{"formula": "Li7Si3B3O14", "sg": "R3, no. 146", "xc": "ML-r2SCAN+U", "remark": "without LO-TO splitting", "top optical phonon [cm-1]": 1229}
{"formula": "scandium antimonide", "sg": "Fm-3m, no. 225", "xc": "ML-r2SCAN+rVV10", "remark": "without LO-TO splitting", "top optical phonon [cm-1]": 214}
{"formula": "ZnGeAsP", "sg": "Cc, no. 9", "xc": "ML-r2SCAN+rVV10", "remark": "without LO-TO splitting", "top optical phonon [cm-1]": 377}
{"formula": "BaSrCu2S3", "sg": "C2/c, no. 15", "xc": "ML-r2SCAN+rVV10", "remark": "without LO-TO splitting", "top optical phonon [cm-1]": 302}
{"formula": "magnesium scandium sulfide", "sg": "Fd-3m, no. 227", "xc": "ML-DFT-r2SCAN", "remark": "without LO-TO splitting", "top optical phonon [cm-1]": 378}
{"formula": "Ge3B5Te2O5", "sg": "C2", "xc": "ML-r2SCAN+rVV10", "remark": "without LO-TO splitting", "top optical phonon [cm-1]": 1603}
{"formula": "clinopyroxene CaMnSi2O6", "xc": "ML-PBEsol+U", "remark": "without LO-TO splitting", "top optical phonon [cm-1]": 1029}
{"formula": "Cs3Nb2Cl9", "sg": "P6_3/mmc, no. 194", "xc": "ML-r2SCAN+rVV10", "remark": "without LO-TO splitting", "top optical phonon [cm-1]": 357}
{"formula": "strontium metaborate", "sg": "I4/m, no. 87", "xc": "ML-DFT-r2SCAN", "remark": "without LO-TO splitting", "top optical phonon [cm-1]": 1297}
{"formula": "ZrMn(SeO4)2", "sg": "R-3, no. 148", "xc": "ML-r2SCAN+U", "remark": "without LO-TO splitting", "top optical phonon [cm-1]": 902}
{"formula": "Ca4CeMn3O12", "sg": "R-3m, no. 166", "xc": "ML-r2SCAN+U", "remark": "without LO-TO splitting", "top optical phonon [cm-1]": 768}
{"formula": "TaCrGaC", "sg": "P6_3mc, no. 186", "xc": "ML-DFT-r2SCAN", "remark": "without LO-TO splitting", "top optical phonon [cm-1]": 682}
{"formula": "Ga4SnTe4", "sg": "Pa-3", "xc": "ML-HSEsol", "remark": "without LO-TO splitting", "top optical phonon [cm-1]": 241}
{"formula": "Ba3SrMn3As2S10", "sg": "P-1, no. 2", "xc": "ML-r2SCAN+rVV10", "remark": "without LO-TO splitting", "top optical phonon [cm-1]": 397}
{"formula": "zinc tetraphosphide", "sg": "P4_12_12, no. 92", "xc": "ML-r2SCANh", "remark": "without LO-TO splitting", "top optical phonon [cm-1]": 491}
{"formula": "Si2(CH2)H2", "sg": "Aea2", "xc": "ML-DFT-r2SCAN", "remark": "without LO-TO splitting", "top optical phonon [cm-1]": 2443}
{"formula": "La6InGaSe12", "sg": "Cmc2_1, no. 36", "xc": "ML-r2SCAN+rVV10", "remark": "without LO-TO splitting", "top optical phonon [cm-1]": 257}
{"formula": "NaLiSiB3", "sg": "P-3m1, no. 164", "xc": "ML-r2SCANh", "remark": "without LO-TO splitting", "top optical phonon [cm-1]": 1183}
{"formula": "RaY2O4", "sg": "Fd-3m, no. 227", "xc": "ML-DFT-r2SCAN", "remark": "without LO-TO splitting", "top optical phonon [cm-1]": 560}
{"formula": "Mg3Au7O13I", "sg": "F-43c", "xc": "ML-DFT-r2SCAN", "remark": "without LO-TO splitting", "top optical phonon [cm-1]": 714}
{"formula": "MgInMoF6", "sg": "Imma, no. 74", "xc": "ML-r2SCAN+U", "remark": "without LO-TO splitting", "top optical phonon [cm-1]": 544}
{"formula": "NaY2MgIrH12", "sg": "R3m, no. 160", "xc": "ML-DFT-r2SCAN", "remark": "without LO-TO splitting", "top optical phonon [cm-1]": 1972}
{"formula": "Sc4Co7Ge6", "sg": "Im-3m", "xc": "ML-DFT-r2SCAN", "remark": "without LO-TO splitting", "top optical phonon [cm-1]": 300}
{"formula": "BaV2WO6", "sg": "P-62m, no. 189", "xc": "ML-DFT-r2SCAN", "remark": "without LO-TO splitting", "top optical phonon [cm-1]": 717}